Y₆IrZn₅ (Cmmm), (111) slab by ML-BEEF-vdW, on RPBE's structures -> BEEF-vdW nitrogen adsorption energy E_ads -1.6 eV